Estimates for ideal, clean interfaces

According to surrogate r²SCAN+rVV10, I4/mcm Mo5Ge3(101) on P-3m1 BaMg2Sb2(0001) (remark: this method failed a lab check: work of separation) has a work of separation of 1.53 J/m². According to surrogate r²SCAN+rVV10, a fcc copper (110)/orthorhombic barium zinc fluoride (010) stack (remark: this method failed a lab check: work of separation) has a work of separation of 0.51 J/m². According to surrogate r²SCAN+rVV10, a hexagonal ZrNi3 (0001)/orthorhombic lead bromide (001) stack (remark: this method failed a lab check: work of separation) has a work of separation of 1.34 J/m². According to surrogate r²SCAN+rVV10, a tetragonal FeNi (001)/monoclinic Nb2Se (001) stack has a work of separation of 2.25 J/m².